- CuS2 (110) (Pa-3)/YTaO4 (001) (P2/c) Schottky contact: ML-r²SCAN+rVV10 with HSE06 band edges (remark: this method failed a lab check) p-type Schottky barrier height 3.28 eV
- Co2FeAl (111) (Fm-3m)/HfS2 (0001) (P-3m1) Schottky contact: ML-r²SCAN+rVV10 with HSE06 band edges (remark: this method failed a lab check) p-type Schottky barrier height 1.60 eV